Estimates, from a fitted model

# ML-estimated band gap [eV]; ML-estimated mean atomic volume [Å³/atom]
Dy3PH2O6, 5.06, 12.03
Cu2EuSiSe4, 2.18, 22.8
In0.04Ga0.96N, 3.10, 11.66
CuInGeS4, 2.22, 21.8
Hg0.47Zn0.53Te, 0.70, 30.5
Nd0.75Eu0.25PH5CO7, 4.26, 10.95
Ga0.85In0.15P, 2.24, 21.1
As0.67P0.33, 0.27, 21.3
Ti3Tm3K2H3O13, 3.83, 12.25
ZrSiTe4, 0.76, 29.7
InBi0.16Sb1.84S4Cl, 1.75, 24.3
NdCeO3 (Pnma), 2.58, 15.64
Sr3Ba2Si2N6, 2.52, 17.47
TaCa3NaO6, 4.73, 13.21
Ag3CeBa2Te4, 1.21, 31.2
Eu1.84Dy0.16O3 (P-3m1), 3.96, 15.52
Cs2NaPO4, 5.92, 18.10
Nd3Si2BrO8, 5.62, 14.32
YbHSe2O8 (Pbca), 3.83, 13.20
KH0.4I0.6, 4.39, 33.7
MnScPO6, 2.31, 11.25
Zn0.78Cd0.22Se, 2.34, 23.9
POsS0.95Te0.05, 1.32, 15.26
Ga0.85Al0.15Br2 (C2/m), 3.78, 32.2